Estimated by a model fitted to DFT

Formula	Symmetry	System	Functional	Migration barrier [eV]
SiC	P63mc	Mn migration by the interstitial mechanism, 4H, charge +3	ML-DFT (r2SCAN)	2.88